ML estimates for real and hypothetical materials (not first-principles results).

Ni5ScSe (space group P4/mmm), (001) surface; an ML model of the study of adsorption in HSE06+D4 (starting from r2SCAN's structures); ΔE_O* (HSE06+D4) 0.75 eV
MnFeNiGa (space group I-4m2), (100) surface; ML-BEEF-vdW, on RPBE's structures; E_ads of CH3 (BEEF-vdW) 0.54 eV
Nb4UZr6C9 (10-11) surface (space group P3m1); ML-DFT-r2SCAN; F adsorption energy (r2SCAN) -2.87 eV
NiCuCaO4 (012) surface (space group Pnma); an ML model of the study of adsorption in HSE06 (starting from r2SCAN's structures); H adsorption energy (HSE06) -2.53 eV
Fe2Sc2P3 (001) surface (space group I4/mmm); ML-RPBE; E_ad of C using RPBE 2.90 eV
Ga3CoCu7As7Au7 (101) surface (space group P2); ML-DFT-r2SCAN; S adsorption energy (r2SCAN) -0.61 eV
HfTa2Ru (space group Immm), (100) surface; ML-RPBE; E_ad of H using RPBE -0.88 eV
OsK2S3 (10-1) surface (space group C2/m); ML-DFT-r2SCAN; H adsorption energy (r2SCAN) 0.01 eV
Sc4B3C4 (131) surface (space group Cmmm); an ML model of the study of adsorption in HSE06 (starting from r2SCAN's structures); H adsorption energy (HSE06) -0.99 eV
barium metaniobate (BaNb2O6) (space group P4/m), (101) facet; an ML model of the study of adsorption in HSE06+D4 (starting from r2SCAN's structures); adsorption energy E_ads of OH calculated using HSE06 with the D4 dispersion correction 1.57 eV
W2TaTh (10-14) surface (space group R-3m); ML-DFT-r2SCAN; S adsorption energy (r2SCAN) -3.62 eV
Ga3Au (111) surface (space group Pm-3m); ML-DFT-r2SCAN; F adsorption energy (r2SCAN) -0.73 eV